Surrogate-model predictions

CaF2 (space group Fm-3m), Ge migration by the interstitial mechanism, fluorite-type, charge +2 / estimated DFT-r2SCAN / migration barrier: 1.86 eV
m-HfO2, complex formed by a Be substitutional on Hf and an Al substitutional on Hf / estimated DFT-HSE06 / binding energy (positive if they attract) (between neutral defects): 1.5 eV
Al2O3 (space group C2/m), As migration by the interstitial mechanism, θ-phase, charge +3 / ML-estimated DFT-r2SCAN / migration barrier: 1.41 eV
tetragonal SnO2 (space group #136), Sb_{i} diffusion, rutile, singly positive / ML-predicted DFT-r2SCAN / migration barrier: 0.84 eV